Estimates, from a fitted model

Columns: ML-estimated enthalpy of formation from the elements [eV atom⁻¹]; ML-estimated CTE [10⁻⁶/K]; ML-estimated highest phonon frequency [cm⁻¹]
Li2Tm2Ge3F20 is -3.27 18.3 700
Rb2KErBr6 is -2.13 34.1 200
Ni2GeS4 is -0.50 13.4 400
ScBr is -1.45 21.3 240
MoCu3O6 is -1.27 8.5 900
CaH2SO3 is -1.84 19.0 2600
Rb3BI3Cl3 is -1.51 39.4 700
Zr3I8 is -1.08 26.2 230
Co2Au3Br4Cl9 is -0.51 28.6 390
AlNi2 is -0.49 13.0 360
Nd3FeGaO7 (P63) is -3.07 9.0 690
KGdO2 is -3.00 14.0 450
LaHO2 is -2.81 12.0 2600
CsInH4 is -0.13 33.2 1700
Eu0.9Ba0.1Cl3 is -2.44 21.3 270
Fe2.8Ga0.2O4 is -1.71 10.3 660
PtBr2 is -0.32 24.2 250
KNdMnO3 is -2.68 13.2 540
YCo is -0.17 11.1 210
CoP0.73As2.19 is -0.29 8.5 400
LiGaH4 is -0.14 32.0 1900
Ge4Rh3 (No. 62) is -0.49 11.8 290
ZrB3 is -0.79 6.2 930
Na2Mo2O7 (No. 227) is -2.11 21.9 940